Q: What does ML-r2SCAN give for Zr4N (R3m)?
A: The optical dielectric constant (imaginary part, 633 nm) is 22.

Task: estimate the ML-r2SCAN result for MnAuPtGa (F-43m).
Answer: optical dielectric constant (imaginary part, 633 nm) 7

Task: estimate the ML-r2SCAN result for La8PdCu2 (C2/m).
Answer: optical dielectric constant (imaginary part, 633 nm) 22

Q: What does ML-r2SCAN give for La2Ca2Ni3C5 (C2/m)?
A: The optical dielectric constant (imaginary part, 633 nm) is 11.

Q: What does ML-r2SCAN give for YCuAlGe2 (I-4m2)?
A: The optical dielectric constant (imaginary part, 633 nm) is 20.

Q: What does ML-r2SCAN give for Sb3Ge2 (Cmcm)?
A: The optical dielectric constant (imaginary part, 633 nm) is 26.

Q: What does ML-r2SCAN give for ScHf3Se4 (Cm)?
A: The optical dielectric constant (imaginary part, 633 nm) is 14.

Q: What does ML-r2SCAN give for BaCa2Si4 (Immm)?
A: The optical dielectric constant (imaginary part, 633 nm) is 6.

Task: estimate the ML-r2SCAN result for LaRuZn (P21/c).
Answer: optical dielectric constant (imaginary part, 633 nm) 25

Task: estimate the ML-r2SCAN result for ScFeCuGe2 (I-4m2).
Answer: optical dielectric constant (imaginary part, 633 nm) 16

Task: estimate the ML-r2SCAN result for ErAgAu (P4/m).
Answer: optical dielectric constant (imaginary part, 633 nm) 19

Q: What does ML-r2SCAN give for Y6MgAl6Zn2PtAu2 (P-1)?
A: The optical dielectric constant (imaginary part, 633 nm) is 21.

Task: estimate the ML-r2SCAN result for Mg3Zn3In24PtAu (P4/mmm).
Answer: optical dielectric constant (imaginary part, 633 nm) 18

Q: What does ML-r2SCAN give for Cd8RuC2O8 (P63/mmc)?
A: The optical dielectric constant (imaginary part, 633 nm) is 3.

Q: What does ML-r2SCAN give for V4S2BN (P-3m1)?
A: The optical dielectric constant (imaginary part, 633 nm) is 20.

Task: estimate the ML-r2SCAN result for LaPdAu (Imma).
Answer: optical dielectric constant (imaginary part, 633 nm) 16

Task: estimate the ML-r2SCAN result for ZrMgAl (Imma).
Answer: optical dielectric constant (imaginary part, 633 nm) 22

Q: What does ML-r2SCAN give for MgNi5As (P4/mmm)?
A: The optical dielectric constant (imaginary part, 633 nm) is 22.

Task: estimate the ML-r2SCAN result for Ca4AcCuAu5Se (P1).
Answer: optical dielectric constant (imaginary part, 633 nm) 10

Q: What does ML-r2SCAN give for GdNi2B2C (I4/mmm)?
A: The optical dielectric constant (imaginary part, 633 nm) is 19.

Q: What does ML-r2SCAN give for Nb6S5Pt (Immm)?
A: The optical dielectric constant (imaginary part, 633 nm) is 23.

Q: What does ML-r2SCAN give for Ni5ZnAl4 (P4/mmm)?
A: The optical dielectric constant (imaginary part, 633 nm) is 8.

Q: What does ML-r2SCAN give for Sr2Zr3PtIn4 (P-4m2)?
A: The optical dielectric constant (imaginary part, 633 nm) is 18.

Q: What does ML-r2SCAN give for Ba4Au2Ti5 (I-43d)?
A: The optical dielectric constant (imaginary part, 633 nm) is 16.